These calculated values have been blurred a little, so none is exact

sapphire (Al2O3), C_Al-Ca_Al pair
functional: approximate HSE06
transition level for -2/-3 relative to the VBM: 5.78 eV

HfZrO4 [Pc], lanthanum atom occupying a hafnium site next to tungsten in place of one hafnium atom, an ordered alloy
functional: approximate HSE06
ε(+1/0) referenced to the valence band edge: 3.16 eV

hexagonal La2O3, Al_La-V_O complex
functional: approximate HSE06
0/-1 ionization level above the VBM: 4.93 eV

beta-Ga2O3 [C2/m], one Ge atom in place of a host Ga atom as a nearest neighbour of Mg occupying one Ga site
functional: approximate HSE06
transition level above valence band (+1/0): 1.01 eV

cubic Sc2O3 [Ia-3], F on O's site next to a vacancy of O
functional: approximate HSE06
+3/+2 ionization level above the VBM: 3.04 eV

monoclinic HfO2 [P21/c], Sn on Hf's site next to a vacancy of O
functional: approximate HSE06
transition level above valence band (+2/0): 3.25 eV

m-ZrO2, La occupying one Zr site as a nearest neighbour of Si at a site normally held by Zr
functional: approximate HSE06
0/-1 ionization level above the VBM: 1.52 eV

cubic InP [F-43m], Se_P substitutional defect as a nearest neighbour of a single In vacancy
functional: approximate HSE06
remark: Se_P–v_In can rearrange into a lower defect
location of ε(-1/-2) above the valence band edge: 1.67 eV

zinc-blende GaP, P vacancy beside Cd in place of one Ga atom
functional: approximate HSE06
transition level above valence band (0/-1): 2.21 eV

HfSiO4 [I41/amd], vacancy on the O sublattice with B substituting for Si as its nearest neighbour
functional: approximate HSE06
remark: B_Si–v_O(-4) has rearranged away from the named sites; some electrons of B_Si–v_O(-4) may be the host's own; B_Si–v_O(-4) may not be converged; B_Si–v_O(-5) has rearranged away from the named sites; some electrons of B_Si–v_O(-5) may be the host's own; B_Si–v_O(-5) may not be converged
ε(-4/-5) − E_V: 6.63 eV

cubic In2O3, N on O's site next to W on In's site
functional: approximate HSE06
+4/+2 thermodynamic level (from VBM): 0.66 eV

wurtzite AlN [P63mc], nearest-neighbor pair of a Zr_Al substitution and a Be_Al substitution
functional: approximate HSE06
remark: at or just beyond a band edge in HSE06
transition level above valence band (-1/-2): 6.35 eV

diamond (C), C vacancy
functional: approximate HSE06
ε(0/-1) above the valence band maximum: 2.27 eV

bulk 2H-WSe2, nearest-neighbour configuration of N substituting for Se and a single Ta atom replacing W
functional: approximate HSE06
0/-1 ionization level above the VBM: 0.12 eV

rock-salt MgO, N substituting for O next to N in place of one O atom
functional: approximate HSE06
-1/-2 charge-state transition energy above the VBM: 3.31 eV

diamond-cubic Ge [Fd-3m], nearest-neighbor pair of a F_i interstitial and a missing germanium atom
functional: approximate HSE06
+1/0 ionization level above the VBM: -0.28 eV